# Values estimated by a neural network for materials that may not exist (not simulated directly)

glassy Se70Ge25As5 / an ML model of a learned potential / volumetric mass density: 3.92 g/cm³
amorphous Si51La49 oxynitride with 10% N / an ML model of a learned potential / volumetric mass density: 4.63 g/cm³